| Formula | Functional | Contact potential [eV] |
|---|---|---|
| CoGa(110)/TaP(103) junction | ML-r²SCAN+rVV10 | 0.01 |
| Co2MnGa(111)/Au(100) junction | ML-r²SCAN+rVV10 | -0.97 |
| TiAl(101)/Pd(111) junction | ML-r²SCAN+rVV10 | -0.86 |
| Na(100)/Mo3Al2C(110) junction | ML-r²SCAN+rVV10 | -1.62 |
| Ni2In3(0001)/tetragonal YSi2(001) junction | ML-r²SCAN+rVV10 | -0.20 |
| Cr(100)/HoS(100) junction | ML-r²SCAN+rVV10 | 1.46 |
| Cu(111)/Ti3AlC2(0001) junction, fit 2 | ML-r²SCAN+rVV10 | 0.15 |
| R-3m PtCoO2(0001) on Pnma NiGe(001) | ML-r²SCAN+rVV10 | 0.64 |
| Pm-3n Nb3Te(111) on Fm-3m TbTe(100) | ML-r²SCAN+rVV10 | 0.40 |
| TiAlN2(001) [rock salt (100)]/Co2AlSi2(0001) junction, fit 3 | ML-r²SCAN+rVV10 | -3.39 |
| Tc(0001)/SrSn(111) junction, fit 2 | ML-r²SCAN+rVV10 | 1.35 |
| P6/mmm TaB2(0001) on Pm-3n Nb3Au(111) | ML-r²SCAN+rVV10 | 1.20 |